Compound & Space group & Case & Method & Remark & Result \\
\hline
Al-Si-O-N glass (cation ratio Al:Si = 67:33, N/(N+O) = 0.07) & - & - & ML-DFT (r2SCAN) & a learned potential made the glass & static dielectric constant 7.2 \\
CrTi$_{2}$N$_{3}$ & Immm & neutral nitrogen-site vacancy, at the N-rich extreme & ML-DFT (r2SCAN) & - & formation energy E$_{f}$ 2.0 eV \\
amorphous Ta38La34Si28 oxide & - & - & ML-DFT (r2SCAN) & a learned potential made the glass & formation energy per atom -3.2 eV atom⁻¹ \\
Fe–B–P glass (58 at.% Fe, 26 at.% B and 16 at.% P) & - & - & ML-DFT (r2SCAN) & a learned potential made the glass & mass per unit volume 6.6 g cm⁻³ \\
BaCa$_{15}$Ge$_{16}$O$_{48}$ & Cm & - & ML-DFT (r2SCAN) & without LO-TO splitting & top zone-centre optical mode 798 1/cm \\
AgAlS$_{2}$(101)/KHoS$_{2}$(10$\bar{1}$4) interface & - & - & ML-r²SCAN+rVV10 & this method failed a lab check & interface separation energy 0.7 J m-2 \\
LaMg$_{2}$(111)/K$_{2}$PtS$_{2}$(011) interface & - & - & ML-r²SCAN+rVV10 with HSE06 band edges & this method failed a lab check & n-type SBH 0.3 eV \\
ScNiMgGa & F$\bar{4}$3m & paired Ni-on-Mg and Mg-on-Ni antisites, charge: 0 & ML-DFT (r2SCAN) & - & swap energy ΔE$_{swap}$ for two nearby atoms 0.9 eV \\